A machine-learned model estimated all of the following values to approximate the stated functional; they are not calculations or measurements. Some random noise has been added.

For the work of separation (relaxed separated slabs minus the joined interface, per unit area, with the impurity on its preferred side) for Sc(0001) on TaN-terminated Ta2N(11-21) with 5.9 fluorine atoms per square nanometre between them (remark: this method has passed no lab check, and failed one on pairs that react), the ML-estimated r2SCAN+rVV10 value is 2.6 J/m².
For the binding energy (positive if they attract) (between neutral defects) of Se on Si's site next to interstitial Mn in zinc-blende SiGe (F-43m, an ordered alloy), ML-estimated HSE yields 0.5 eV.
In this work, the segregation energy (final minus initial energy as the dopant leaves the semiconductor interior for the best interface site) for arsenic on the Si sublattice where Ni2Si meets SiGe(110) (remark: an idealized interface) at the ML-estimated r²SCAN level is about -0.56 eV.
For the Cr–vacancy complex (Cr_i–V_Zn) in cubic ZnS, the binding energy Eb (neutral pair from neutral constituents, energy cost of separating the pair) expected from ML-estimated HSE is 5.8 eV.
The ML-estimated r2SCAN+rVV10 data give the relaxed separation energy per unit area for an overlayer of Zn(0001) on TaB(111) with 1/2 ML of silicon at the buried interface (remark: this method has passed no lab check, and failed one on pairs that react) as about 0.8 J/m².
Evaluating the bulk-to-interface transfer energy (dopant energy at the best interface site minus that in the semiconductor) for the oxygen interstitial at the interface that Si(111) forms with V3Pd (remark: an idealized interface) with ML-estimated r²SCAN gives about -0.4 eV.
Modelling a vacancy with one Mg and three S on neighbouring lattice sites in diamond-cubic Ge (Fd-3m) with ML-estimated HSE, one finds that the full dissociation energy (cost of separating the cluster into a vacancy and individual dopants, all neutral) is about 7.45 eV.
The pair binding energy (neutral defects, isolated defects minus complex) for the F-Li pair (F_i–Li_i) in Si2N2O (Cmc21), according to ML-estimated HSE, is about 4.9 eV.
In this work, the total complex binding energy (summed formation energies of the neutral constituents minus that of the neutral cluster) for a monovacancy with three As substituted in its first shell in diamond cubic silicon (Fd-3m) at the ML-estimated HSE level is about 5.2 eV.
System: Li in an interstitial position neighboring vanadium replacing Sn in tetragonal SnO; functional: ML-estimated HSE; binding energy of the complex for neutral pair from neutral constituents (energy released on pairing): 0.38 eV.
In the ML-estimated HSE description of the scandium–fluorine complex (Sc<sub>i</sub>–F<sub>i</sub>) in α-tin(II) oxide (P4/nmm), the pairing energy for neutral pair from neutral constituents (isolated defects minus complex) is 1.0 eV.
Going by ML-estimated HSE, the binding energy (neutral pair from neutral constituents, positive = bound) for N at an interstitial site neighboring Ru at an interstitial site in diamond-cubic germanium should be 2.2 eV.
